Task: estimate the ML-r2SCAN+rVV10 result for Li3NaS2 (space group P-3m1).
Answer: specific heat c_v at 298 K 1.18 J/(g K)